Surrogate-model predictions for possibly hypothetical materials.

Sr3MgRu2O9 (P21/c, monoclinic); ML-r2SCAN meta-GGA; formation energy: -2.35 eV/atom
Mg8PtGa2 (C2/m); ML-r2SCAN meta-GGA; bulk modulus K: 53 GPa
Si0.15625Ge0.84375/Si0.375Ge0.625 on a (001) Si0.53125Ge0.46875 substrate; ML-HSE06+SOC (remark: this method failed a lab check); valence band offset E_v(Si0.15625Ge0.84375) − E_v(Si0.375Ge0.625): 0.23 eV
Sc2Co2Al (Immm, orthorhombic); ML-r2SCAN meta-GGA; formation energy: -0.35 eV/atom
tetragonal ZnSnP2 (110)/cubic NiAl (110); ML-r2SCAN+rVV10 (remark: this method failed a lab check); work of separation W_sep: 1.99 J/m^2
Cs3AcI6 (P1, triclinic); ML-r2SCAN and r2SCAN+rVV10; electronic dielectric constant: 3.03
Ag host with Hg solute at T = 750 K; ML-r2SCAN meta-GGA; ΔG_seg at grain boundaries: -0.13 eV
KBaScSiO5 (P63/mmc, hexagonal), vacancy on the K sublattice (VK); ML-r2SCAN with HSE06 band edges (remark: further charges may be stable); charge-state transition level (-/0) referenced to the VBM: 0.98 eV
Al3CrO6 (R3, rhombohedral); ML-r2SCAN+U, with HSE06's ε∞; static dielectric constant: 10.0
Ni (111) coating on ReB2 (10−10); ML-r2SCAN+rVV10 (remark: this method failed a lab check); work of separation W_sep: 4.88 J/m^2
Hf24As17Pd10 (Cm, monoclinic); ML-r2SCAN meta-GGA; formation energy: -0.98 eV/atom
amorphous Si26.7Al6.4B5.1Mg4.2O23N34.6; ML-r2SCAN with HSE06's shift (remark: a learned potential made the glass; this method failed a lab check); estimated Tauc optical gap: 4.91 eV
V2TiO5 (Fddd, orthorhombic), Ti/V site exchange, charge: 0; ML-r2SCAN+U; site-exchange energy for two neighboring atoms: 0.08 eV
Co2Ni5In (I4/mmm, tetragonal); ML-r2SCAN meta-GGA; formation energy: 0.01 eV/atom
Y5CuAl4 (P4/mmm, tetragonal); ML-r2SCAN meta-GGA; modulus of elasticity in shear: 37.0 GPa
amorphous Cr69Al31 oxide; ML-r2SCAN+rVV10 (remark: a learned potential made the glass); E-modulus: 56 GPa
orthorhombic LaBO3 (101)/rhombohedral Bi2Te2S (0001); ML-r2SCAN+rVV10 (remark: this method failed a lab check); work of separation W_sep: 0.33 J/m^2
ZnFe2Sb2O8(OH)2 (P21/c, monoclinic); ML-HSE06, on the structure from r2SCAN+U; electronic contribution to the relative permittivity at the HSE06 level: 3.97
LiNbIrAl (F-43m, cubic); ML-r2SCANh; estimated band gap: 1.05 eV
YHfO4 (P21/c, monoclinic); ML-r2SCAN and HSE06; electronic dielectric constant: 4.04
silver bismuth sulfide (R-3m, rhombohedral), interstitial H (H_i); ML-DD-RSH-CAM (remark: further charges may be stable); charge-state transition level (0/+) referenced to the VBM: 1.05 eV
AlPd/a-HfSiO4; ML-r2SCAN meta-GGA (remark: a learned potential made the glass); rigid work of separation: 0.91 J/m^2
Zr6PtP2 (P-62m, hexagonal); ML-r2SCAN meta-GGA; formation energy: -1.03 eV/atom
amorphous Si25.9B7Al4.1O52.3N10.7; ML-r2SCAN+rVV10 (remark: a learned potential made the glass); mass density (ρ): 2.32 g/cm³